Estimates for ideal, clean interfaces

estimated r2SCAN+rVV10 run on rhombohedral TlBiTe2 (01-12) deposited on cubic ZnGa2O4 (110) finished: work of separation = 0.76 J/m²
estimated r2SCAN+rVV10 run on cubic SrF2 (110) deposited on cubic ThO2 (110) finished: work of separation = 1.87 J/m²
estimated r2SCAN+rVV10 run on tetragonal TaAs (001) deposited on cubic SiC2N4 (100) (remark: this method failed a lab check: work of separation) finished: work of separation = 2.63 J/m²
estimated r2SCAN+rVV10 run on zircon-type CaCrO4 (100) deposited on monoclinic NdPO4 (001) finished: work of separation = 1.08 J/m²
estimated r2SCAN+rVV10 run on In (101) on top of Ti-ended CaTiO3 (010) (orthorhombic perovskite structure) (remark: this method failed a lab check: a work of adhesion's change between two substrates) finished: work of separation = 0.61 J/m²
estimated r2SCAN+rVV10 run on hexagonal Hf5Ge3 (10-10) deposited on orthorhombic Bi2GeO5 (110) (remark: this method failed a lab check: work of separation) finished: work of separation = 3.63 J/m²
estimated r2SCAN+rVV10 run on P3121 Se(10-10) on I-42d CuInS2(101) finished: work of separation = 0.4 J/m²
estimated r2SCAN+rVV10 run on I4/mmm NbGa3(001) on Fd-3m LuIr2(111) finished: work of separation = 3.99 J/m²
estimated r2SCAN+rVV10 run on I4/mcm Mo2B(101) on R-3m Sr3V2O8(01-12) (remark: this method failed a lab check: work of separation) finished: work of separation = 1.54 J/m²
estimated r2SCAN+rVV10 run on Pm-3n Mo3Ge(100) on Pm-3m ZrIr3(100) finished: work of separation = 5.31 J/m²
estimated r2SCAN+rVV10 run on rhombohedral Fe2O3 (10-11) deposited on trigonal CdAs2O6 (10-12) finished: work of separation = 0.85 J/m²
estimated r2SCAN+rVV10 run on Pt (001) on top of BaF2 (110) (fluorite structure) (remark: this method failed a lab check: a work of adhesion's change between two substrates) finished: work of separation = 0.54 J/m²